amorphous Sc-Si-Y-O-N (cation ratio Sc:Si:Y = 55:41:4, N/(N+O) = 0.2) | an ML model of a learned potential | dens.: 3.40 g cm⁻³
amorphous Ge–Te–Se (24 at.% Ge, 49 at.% Te and 27 at.% Se) | an ML model of a learned potential | dens.: 4.87 g cm⁻³
amorphous Ga–Ge–As–Te (29 at.% Ga, 26 at.% Ge, 31 at.% As and 14 at.% Te) | an ML model of a learned potential | dens.: 4.98 g cm⁻³
amorphous Ga–Sb–Se (20 at.% Ga, 28 at.% Sb and 52 at.% Se) | an ML model of a learned potential | dens.: 5.16 g cm⁻³